# Machine-learning estimates for materials that may not exist (not simulated directly)

## Ni(111) bonded to ZrC(001)
ML-r²SCAN+rVV10 results
remark: this method failed a lab check
work of separation: 3.2 J m⁻²

## CuAu(101) bonded to B-terminated Mo2B(001)
ML-r²SCAN+rVV10 results
remark: this method failed a lab check
work of separation: 3.0 J m⁻²

## Ni(111) bonded to B-terminated ReB2(0001)
ML-r²SCAN+rVV10 results
remark: this method failed a lab check
work of separation: 3.8 J m⁻²

## Ag(111) bonded to VN(110)
ML-r²SCAN+rVV10 results
remark: this method failed a lab check
work of separation: 2.0 J m⁻²

## Mo(110) bonded to B-terminated TiB2(0001)
ML-r²SCAN+rVV10 results
remark: this method failed a lab check
work of separation: 6.2 J m⁻²

## W(110) bonded to SrO-terminated SrTiO3(001)
ML-r²SCAN+rVV10 results
remark: this method failed a lab check
work of separation: 1.2 J m⁻²

## Pb(001) bonded to Ta-terminated Ta2N(0001)
ML-r²SCAN+rVV10 results
remark: this method failed a lab check
work of separation: 2.6 J m⁻²

## Pt3Sn(111) bonded to B-terminated TaB2(0001)
ML-r²SCAN+rVV10 results
remark: this method failed a lab check
work of separation: 2.8 J m⁻²

## CuAu(101) bonded to Ni2B(101)
ML-r²SCAN+rVV10 results
remark: this method failed a lab check
work of separation: 3.2 J m⁻²

## Ru(0001) bonded to V2O5(001)
ML-r²SCAN+rVV10 results
remark: this method failed a lab check
work of separation: 1.4 J m⁻²

## Cu3Au(111) on CaMoO4(112) (scheelite structure)
ML-r²SCAN+rVV10 results
remark: this method failed a lab check
work of separation: 0.6 J m⁻²

## Ta(110) bonded to N-terminated tungsten carbide-type TaN(0001)
ML-r²SCAN+rVV10 results
remark: this method failed a lab check
work of separation: 6.3 J m⁻²

## Cu3Au(111) on Ta2Si(112) (CuAl2 structure)
ML-r²SCAN+rVV10 results
remark: this method failed a lab check
work of separation: 3.4 J m⁻²

## Ag(001) on BaWO4(001) (scheelite structure)
ML-r²SCAN+rVV10 results
remark: this method failed a lab check
work of separation: 0.5 J m⁻²

## Na(110) bonded to 4H-type SiC(11−20)
ML-r²SCAN+rVV10 results
remark: this method failed a lab check
work of separation: 1.3 J m⁻²

## Ni(111) bonded to KTaO3(110)
ML-r²SCAN+rVV10 results
remark: this method failed a lab check
work of separation: 1.1 J m⁻²

## Ni(111) bonded to Ta-terminated Ta2B(001)
ML-r²SCAN+rVV10 results
remark: this method failed a lab check
work of separation: 5.4 J m⁻²

## Co(0001) bonded to baddeleyite-type HfO2(−111)
ML-r²SCAN+rVV10 results
remark: this method failed a lab check
work of separation: 1.4 J m⁻²

## CuAu(101) bonded to AlPO4(10−12)
ML-r²SCAN+rVV10 results
remark: this method failed a lab check
work of separation: 0.5 J m⁻²

## Ta(110) bonded to NbN(110)
ML-r²SCAN+rVV10 results
remark: this method failed a lab check
work of separation: 4.4 J m⁻²

## Nb(110) bonded to ScPO4(100)
ML-r²SCAN+rVV10 results
remark: this method failed a lab check
work of separation: 1.2 J m⁻²

## Pb(111) bonded to MoO2(−101)
ML-r²SCAN+rVV10 results
remark: this method failed a lab check
work of separation: 0.5 J m⁻²

## AgMg(110) on Mo2N(001) (anti-anatase structure)
ML-r²SCAN+rVV10 results
remark: this method failed a lab check
work of separation: 2.3 J m⁻²

## Sn(100) bonded to Hf-terminated HfB2(0001)
ML-r²SCAN+rVV10 results
remark: this method failed a lab check
work of separation: 3.3 J m⁻²